Calculated results with some random noise added

| Crystal | Space group | System | Theory | Remark | -1/-2 charge-state transition energy above the VBM [eV] |
|---|---|---|---|---|---|
| monoclinic ZrO2 | P21/c | Ca on Zr's site next to Mg on Zr's site | approximate HSE06 | the host may rearrange around Ca_Zr–Mg_Zr(-1); the host may rearrange around Ca_Zr–Mg_Zr(-2) | 1.52 |